Compound; Symmetry; Theory; Threshold energy for direct absorption of 1 per micrometer [eV]
tetragonal HgLi2GeO4; No. 82; ML-r2SCAN shifted to the HSE06 gap; 3.22
tetragonal Na2KRbSe2; No. 99; ML-r2SCAN+rVV10 shifted to the HSE06 gap; 3.05
monoclinic In2Ba2SiO7; No. 12; ML-r2SCAN shifted to the HSE06 gap; 4.19
triclinic InCSeO3F3; No. 2; ML-r2SCAN+rVV10 shifted to the HSE06 gap; 5.35
C9H14N3O10S3Sm; P-1; ML-r2SCAN+rVV10 shifted to the HSE06 gap; 4.43
monoclinic PbBa2F8; No. 12; ML-r2SCAN shifted to the HSE06 gap; 4.88
scheelite-type Mo2YLiO8; No. 82; ML-r2SCAN shifted to the HSE06 gap; 4.75
monoclinic Zr2MnZnO6; No. 15; ML-r2SCAN+U shifted to the HSE06 gap; 4.29
Rb3LaAc2S6; C2/m; ML-r2SCAN+rVV10 shifted to the HSE06 gap; 3.86
N10H10Se8; P-1; ML-r2SCAN+rVV10 shifted to the HSE06 gap; 2.25
orthorhombic Y2TeSe2; No. 71; ML-r2SCAN shifted to the HSE06 gap; 2.66
monoclinic GdI3O9; No. 14; ML-r2SCAN shifted to the HSE06 gap; 5.12